{"compound": "Fdd2 Sr3As4(110) on P21/c La2Si2O7(011)", "method": "ML-r²SCAN+rVV10", "remark": "this method failed a lab check", "ideal work of separation [J m-2]": 1.00}
{"compound": "trigonal Si₃N₄(10-10) covered by Pd₄Se(100)", "method": "ML-r²SCAN+rVV10", "remark": "this method failed a lab check", "ideal work of separation [J m-2]": 2.50}
{"compound": "tetragonal BaTiO₃(110) covered by HfRu(110), fit 2", "method": "ML-r²SCAN+rVV10", "remark": "this method failed a lab check", "ideal work of separation [J m-2]": 2.29}
{"compound": "RbIO₃(11-20) covered by ScSe(100)", "method": "ML-r²SCAN+rVV10", "remark": "this method failed a lab check", "ideal work of separation [J m-2]": 2.38}
{"compound": "CuAl₂(110) covered by Cu₂CdSiSe₄(010)", "method": "ML-r²SCAN+rVV10", "remark": "this method failed a lab check", "ideal work of separation [J m-2]": 0.93}
{"compound": "MgIn₂S₄(100) covered by RuO₂(110)", "method": "ML-r²SCAN+rVV10", "remark": "this method failed a lab check", "ideal work of separation [J m-2]": 1.23}
{"compound": "F-43m InSb(110) on Pnna BiNbO4(010)", "method": "ML-r²SCAN+rVV10", "remark": "this method failed a lab check", "ideal work of separation [J m-2]": 0.38}
{"compound": "tetragonal ZrO₂(001) covered by ZnGeN₂(010)", "method": "ML-r²SCAN+rVV10", "remark": "this method failed a lab check", "ideal work of separation [J m-2]": 2.30}
{"compound": "MgTe(10-10) covered by MgO(100)", "method": "ML-r²SCAN+rVV10", "remark": "this method failed a lab check", "ideal work of separation [J m-2]": 0.44}
{"compound": "Li₃As(10-10) covered by GaSb(100)", "method": "ML-r²SCAN+rVV10", "remark": "this method failed a lab check", "ideal work of separation [J m-2]": 0.79}
{"compound": "InGaP₂(001) [zincblende (100)] covered by GaSb(111)A, fit 2", "method": "ML-r²SCAN+rVV10", "remark": "this method failed a lab check", "ideal work of separation [J m-2]": 1.49}
{"compound": "AlB₂(10-12) covered by Mo₂B(001), fit 4", "method": "ML-r²SCAN+rVV10", "remark": "this method failed a lab check", "ideal work of separation [J m-2]": 4.78}